In place of calculations or measurements, all entries below give a machine-learned model's estimate of what the named method would yield. Some random noise has been added.

The interfacial work of separation for the Ru (0001)/HfO2 (001) (baddeleyite type) boundary decorated with Zr at an areal density of 5.1 nm^-2 (remark: not checked against measurements), according to ML-DFT-r2SCAN, is 2.00 J m-2.
Checked the ML-DFT-r2SCAN segregation energy (final minus initial energy as the dopant leaves the semiconductor interior for the best interface site) for Re (hcp) on Si (111) with the Au_i defect at the interface (remark: an idealized interface) and got about -1.82 eV.
As for the Pt (111)/wurtzite-type ZnO (11-20) junction incorporating 13.8 atoms of H per square nanometre (remark: this method failed a lab check: a work of adhesion's change between two substrates), the film-substrate work of separation (including relaxation, with the impurity remaining on the surface where it is more stable) with ML-r2SCAN+rVV10 comes out at 1.8 J m-2.
Here the binding energy of the complex (isolated defects minus complex) for neutral defects for a substitutional Fe atom paired with a substitutional Ti atom in diamond-cubic germanium (Fd-3m, cubic) is given by ML-DFT-HSE06 as 1.4 eV.
Evaluating the relaxed film-substrate work of separation for Cu (111) in contact with B-terminated rhenium diboride-type ReB2 (0001) across an interface containing Cl at a dose of 5.9e14 cm^-2 (remark: this method has passed no lab check, and failed one on pairs that react) with ML-r2SCAN+rVV10 gives about 0.6 J m-2.
At the ML-DFT-HSE06 level, the binding energy of the complex for neutral defects (> 0 is attractive) for a substitutional Nb impurity adjacent to a substitutional Sn impurity in α-germanium is about 0.7 eV.
In the ML-DFT-HSE06 description of the vacancy-dopant cluster B2BeV in silicon-I, the total binding energy (fully separated minus clustered, neutral charge states throughout) is 2.6 eV.
